{"compound": "KTl23O34", "space_group": "Amm2", "method": "ML-HSE06", "remark": "without LO-TO splitting", "highest optical phonon frequency at Γ [cm⁻¹]": 627}
{"compound": "Sr4CrSbO8", "space_group": "Cmmm", "method": "ML-r²SCAN+U", "remark": "without LO-TO splitting", "highest optical phonon frequency at Γ [cm⁻¹]": 782}
{"compound": "Y2CS", "space_group": "R-3m", "method": "ML-r2SCAN", "remark": "without LO-TO splitting", "highest optical phonon frequency at Γ [cm⁻¹]": 454}
{"compound": "CaCu2GaGe", "space_group": "Imm2", "method": "ML-r2SCAN", "remark": "without LO-TO splitting", "highest optical phonon frequency at Γ [cm⁻¹]": 243}
{"compound": "BNbO4", "space_group": "I41", "method": "ML-r2SCAN", "remark": "without LO-TO splitting", "highest optical phonon frequency at Γ [cm⁻¹]": 1076}
{"compound": "BaNa9SiH3Se5S", "space_group": "P-1", "method": "ML-r²SCAN+rVV10", "remark": "without LO-TO splitting", "highest optical phonon frequency at Γ [cm⁻¹]": 1513}
{"compound": "KCa(CO3)F", "space_group": "P-6m2", "method": "ML-r2SCAN", "remark": "without LO-TO splitting", "highest optical phonon frequency at Γ [cm⁻¹]": 1465}
{"compound": "NiCuGe", "space_group": "Pnma", "method": "ML-r2SCAN", "remark": "without LO-TO splitting", "highest optical phonon frequency at Γ [cm⁻¹]": 274}
{"compound": "Mg6Pd5As", "space_group": "Immm", "method": "ML-r2SCAN", "remark": "without LO-TO splitting", "highest optical phonon frequency at Γ [cm⁻¹]": 288}
{"compound": "NaNb3O8", "space_group": "P21/c", "method": "ML-r2SCAN", "remark": "without LO-TO splitting", "highest optical phonon frequency at Γ [cm⁻¹]": 933}
{"compound": "CaSbO2Cl", "space_group": "Cmcm", "method": "ML-r2SCAN", "remark": "without LO-TO splitting", "highest optical phonon frequency at Γ [cm⁻¹]": 635}
{"compound": "BaZnCdSe3", "space_group": "P21/c", "method": "ML-r²SCAN+rVV10", "remark": "without LO-TO splitting", "highest optical phonon frequency at Γ [cm⁻¹]": 235}
{"compound": "KCuUTe3", "space_group": "Cmcm", "method": "ML-r²SCAN+rVV10", "remark": "without LO-TO splitting", "highest optical phonon frequency at Γ [cm⁻¹]": 173}
{"compound": "Ga2CO", "space_group": "R-3m", "method": "ML-r2SCAN", "remark": "without LO-TO splitting", "highest optical phonon frequency at Γ [cm⁻¹]": 729}
{"compound": "Li2MgSnS4", "space_group": "Pmn21", "method": "ML-r2SCAN", "remark": "without LO-TO splitting", "highest optical phonon frequency at Γ [cm⁻¹]": 406}
{"compound": "ordered NaBSe1.5S0.5", "space_group": "Pmn21", "method": "ML-HSEsol", "remark": "without LO-TO splitting", "highest optical phonon frequency at Γ [cm⁻¹]": 800}
{"compound": "Li8Si2Ge3O14", "space_group": "Cm", "method": "ML-HSE06", "remark": "without LO-TO splitting", "highest optical phonon frequency at Γ [cm⁻¹]": 1016}
{"compound": "Ge2SeI2", "space_group": "R-3m", "method": "ML-r²SCAN+rVV10", "remark": "without LO-TO splitting", "highest optical phonon frequency at Γ [cm⁻¹]": 198}
{"compound": "Ga17O21N3", "space_group": "Cm", "method": "ML-r²SCAN+rVV10", "remark": "without LO-TO splitting", "highest optical phonon frequency at Γ [cm⁻¹]": 834}
{"compound": "In2GeSe5", "space_group": "C2221", "method": "ML-r²SCAN+rVV10", "remark": "without LO-TO splitting", "highest optical phonon frequency at Γ [cm⁻¹]": 300}
{"compound": "Li6InN3", "space_group": "P63/m", "method": "ML-r2SCAN", "remark": "without LO-TO splitting", "highest optical phonon frequency at Γ [cm⁻¹]": 682}
{"compound": "Mg2BeTa6O11", "space_group": "P3m1", "method": "ML-r2SCAN", "remark": "without LO-TO splitting", "highest optical phonon frequency at Γ [cm⁻¹]": 798}
{"compound": "Ag2CdO4", "space_group": "I41/amd", "method": "ML-r²SCANh", "remark": "without LO-TO splitting", "highest optical phonon frequency at Γ [cm⁻¹]": 622}
{"compound": "AlCrV2O6", "space_group": "R3", "method": "ML-r²SCAN+U", "remark": "without LO-TO splitting", "highest optical phonon frequency at Γ [cm⁻¹]": 689}